YSrHO₂ (Pma2)
functional: ML-r²SCAN
predicted band gap: 4.2 eV